# Estimates from a network trained on simulations for materials that may not exist (not calculations)

ML-r2SCAN+rVV10 run on double-layer Sc2Te (remark: this method failed a lab check) finished: work of separation W_sep = 0.408 J m-2
ML-r2SCAN+rVV10 run on double-layer TiVS4 (remark: this method failed a lab check) finished: work of separation W_sep = 0.345 J m-2
ML-r2SCAN+rVV10 run on double-layer Y2Se3 (remark: this method failed a lab check) finished: work of separation W_sep = 0.270 J m-2
ML-r2SCAN+rVV10 run on double-layer NaBrO2 (remark: this method failed a lab check) finished: work of separation W_sep = 0.330 J m-2
ML-r2SCAN+rVV10 run on bilayer Ta3IrSe8 (remark: this method failed a lab check) finished: work of separation W_sep = 0.342 J m-2
ML-r2SCAN+rVV10 run on bilayer HgBr2 (remark: this method failed a lab check) finished: work of separation W_sep = 0.234 J m-2
ML-r2SCAN+rVV10 run on double-layer TiNiSO6 (remark: this method failed a lab check) finished: work of separation W_sep = 0.394 J m-2
ML-r2SCAN+rVV10 run on double-layer MoO3 (remark: this method failed a lab check) finished: work of separation W_sep = 0.381 J m-2